## CrIO₄H (Pnma)
ML-r²SCAN+rVV10 results
remark: without LO-TO splitting
ω_max(Γ): 3382 cm^-1

## PtMn₃Sb₂ (P4̄m2)
ML-r2SCAN results
rigidity modulus: 33 GPa

## In6WO12 (R-3), interstitial Ni
an ML model of the study of a defect (r²SCAN, against HSE06's band edges, with one trapped carrier's self-interaction removed) results
remark: further charges may be stable
defect formation enthalpy at mid-gap EF under the growth conditions most favourable to the defect: -0.1 eV

## AgBiO₅Se (C2/c), (110) facet
ML-r2SCAN results
ionization energy: 6.1 eV

## Ag₄P₂Se₇ (C2/c)
ML-r2SCAN results
hole effective mass: 1.4 m_0

## AgInGeSe4 (I-4), neutral Se vacancy, Se-rich
ML-r²SCAN+rVV10 results
energy of formation: 1.9 eV

## GaMg (P4/mmm), (112) facet
ML-r2SCAN results
E_surf: 0.7 J/m^2

## Au (Fm3̄m), single titanium impurity atom
ML-r2SCAN results
solution enthalpy referenced to the pure solute element: -1.2 eV